interface between Sc(0001) and calcium hexaboride-structured LaB₆(111) | ML-r²SCAN+rVV10 (remark: this method failed a lab check) | work of separation: 2.88 J/m²
interface between Fe(110) and rock salt-structured KBr(001) | ML-r²SCAN+rVV10 (remark: this method failed a lab check) | work of separation: 0.50 J/m²
interface between Rh(001) and C40-structured VSi₂(112̄1) | ML-r²SCAN+rVV10 (remark: this method failed a lab check) | work of separation: 5.18 J/m²
interface between CuAu(101) and B-type pentoxide-structured Ta₂O₅(110) | ML-r²SCAN+rVV10 (remark: this method failed a lab check) | work of separation: 0.88 J/m²
interface between Pb(111) and spinel-structured ZnAl₂O₄(001) | ML-r²SCAN+rVV10 (remark: this method failed a lab check) | work of separation: 0.44 J/m²
interface between TiN(001) and berlinite-structured GaPO₄(011̄2) | ML-r²SCAN+rVV10 (remark: this method failed a lab check) | work of separation: 1.22 J/m²
interface between Cu(001) and MnP-structured IrSi(011) | ML-r²SCAN+rVV10 (remark: this method failed a lab check) | work of separation: 3.15 J/m²
interface between Sn(100) and FeSi-structured CoSi(001) | ML-r²SCAN+rVV10 (remark: this method failed a lab check) | work of separation: 1.88 J/m²
interface between Ni(001) and rock salt-structured LiCl(001) | ML-r²SCAN+rVV10 (remark: this method failed a lab check) | work of separation: 0.56 J/m²
Sc(0001) on Si3N4(0001) (β-silicon nitride structure) | ML-r²SCAN+rVV10 (remark: this method failed a lab check) | work of separation: 3.70 J/m²
interface between Ni(111) and antifluorite-structured Li₂O(111) | ML-r²SCAN+rVV10 (remark: this method failed a lab check) | work of separation: 0.73 J/m²
interface between Ag(001) and C40-structured TaSi₂(0001) | ML-r²SCAN+rVV10 (remark: this method failed a lab check) | work of separation: 2.32 J/m²